Rough figures, taken from calculations and perturbed at random.

When S hopping between interstitial positions in BN (F-43m, No. 216, zinc-blende, doubly positive, unpaired electrons: 2) (remark: If the spin changes on the way, to 0 unpaired electrons, the barrier in r2SCAN could be as low as 4.10 eV; If the spin changes on the way, to 0 unpaired electrons, the barrier in HSE06 could be as low as 4.08 eV) is treated with approximate HSE06, the ΔE<sub>m</sub> for 3D migration is about 5.03 eV.
Modelling As hopping between interstitial positions in ZnGaInO<sub>4</sub> (P2/m, No. 10, ordered crystalline, triply positive) with approximate r2SCAN, one finds that the [0 1 0] migration barrier is 1.39 eV.
At the approximate r2SCAN level, the migration barrier in the (0 0 1) plane for C hopping between interstitial positions in MoS<sub>2</sub> (P6<sub>3</sub>/mmc, No. 194, bulk 2H, net charge 0) is about 2.26 eV.
Method: approximate HSE06; property: ΔE<sub>m</sub> for 3D migration; structure: diffusion of the O<sub>S</sub>-V<sub>S</sub> complex in ZnS (F-43m, No. 216, zinc-blende, doubly positive); value: 2.10 eV.
